Estimated by a model fitted to DFT

1. CaF2(111) (Fm-3m)/PbI2(0001) (P63mc) stack: ML-predicted r2SCAN+rVV10 separation work 0.19 J/m2
2. ZrH2(101) (I4/mmm)/Co2B(101) (I4/mcm) stack: ML-predicted r2SCAN+rVV10 separation work 3.15 J/m2
3. P6/mmm HfB2(10-11) on Fm-3m TbTe(100): ML-predicted r2SCAN+rVV10 separation work 1.53 J/m2
4. Cr(110) (Im-3m)/TmIn3(110) (Pm-3m) stack: ML-predicted r2SCAN+rVV10 separation work 2.6 J/m2
5. MoGe2(101) (Pnma)/LaN(100) (Fm-3m) stack: ML-predicted r2SCAN+rVV10 (remark: this method failed a lab check: work of separation) separation work 1.69 J/m2
6. TaNi3(010) (Pmmn)/AlAs(110) (F-43m) stack: ML-predicted r2SCAN+rVV10 (remark: this method failed a lab check: work of separation) separation work 2.98 J/m2
7. Fe(100) (Im-3m)/RbHoO2(0001) (R-3m) stack: ML-predicted r2SCAN+rVV10 (remark: this method failed a lab check: work of separation) separation work 0.2 J/m2
8. TiAl(101) deposited on TiSi2(111) (C54 type): ML-predicted r2SCAN+rVV10 (remark: this method has passed no lab check, and failed one on pairs that react) ideal work of separation (W_sep) 3 J/m2
9. Pt(111) (Fm-3m)/LuNiSb(110) (F-43m) stack: ML-predicted r2SCAN+rVV10 (remark: this method failed a lab check: work of separation) separation work 3.58 J/m2
10. WC(10-11) (P-6m2)/TmIn3(110) (Pm-3m) stack: ML-predicted r2SCAN+rVV10 separation work 2.71 J/m2
11. R-3m Bi(0001) on I-42d CuGaS2(110): ML-predicted r2SCAN+rVV10 (remark: this method failed a lab check: work of separation) separation work 0.38 J/m2
12. MgPd(111) (Pm-3m)/Zr2InN(0001) (P63/mmc) stack: ML-predicted r2SCAN+rVV10 separation work 3.54 J/m2